Estimates for ideal, clean interfaces

compound  theory  remark  result
I4/mmm Hf3Te2(001) on Fm-3m Rb2TeCl6(100)  ML-predicted r²SCAN+rVV10  this method failed a lab check: work of separation  interface separation energy 0.17 J m⁻²
Fm-3m LiCl(100) on Fm-3m HoN(100)  ML-predicted r²SCAN+rVV10  -  interface separation energy 0.88 J m⁻²
I41md TaP(103) on P63/mmc Lu(10-10)  ML-predicted r²SCAN+rVV10  -  interface separation energy 3.45 J m⁻²
R-3m KNdTe2(10-11) on P42/m La2Pd2O5(100)  ML-predicted r²SCAN+rVV10  -  interface separation energy 0.91 J m⁻²
P63/mmc SrIn2P2(0001) on Fmmm Cs2P3(111)  ML-predicted r²SCAN+rVV10  -  interface separation energy 0.58 J m⁻²
Pm-3m HoTl(110) on Fm-3m YH2(111)  ML-predicted r²SCAN+rVV10  -  interface separation energy 1.48 J m⁻²
I4/mcm W5Si3(110) on P63mc CuI(11-20)  ML-predicted r²SCAN+rVV10  this method failed a lab check: work of separation  interface separation energy 1.43 J m⁻²
Fm-3m Cu(111) on Fm-3m GdSb(100)  ML-predicted r²SCAN+rVV10  -  interface separation energy 1.86 J m⁻²
P-3m1 HfSe2(0001) on F-43m GaN(100)  ML-predicted r²SCAN+rVV10  -  interface separation energy 0.57 J m⁻²
Re(0001) on KCl(110) (rock salt structure)  ML-predicted r²SCAN+rVV10  this method failed a lab check: a work of adhesion's change between two substrates  work of interfacial separation per unit area 0.45 J m⁻²
Fm-3m Ni(100) on Pnnm FeP2(101)  ML-predicted r²SCAN+rVV10  this method failed a lab check: work of separation  interface separation energy 3.98 J m⁻²
Pnma CoB(210) on Fd-3m MgIn2S4(100)  ML-predicted r²SCAN+rVV10  this method failed a lab check: work of separation  interface separation energy 1.28 J m⁻²